The ML-estimated bulk modulus of YFe4As12 is generally given as 103 gigapascals.
The ML-estimated bulk modulus of Ru3Si is generally given as 275 gigapascals.
The ML-estimated bulk modulus of KEu(MnAs)4 is generally given as 63 gigapascals.
The ML-estimated bulk modulus of Hf2N [P6_3/mmc, no. 194] is generally given as 197 gigapascals.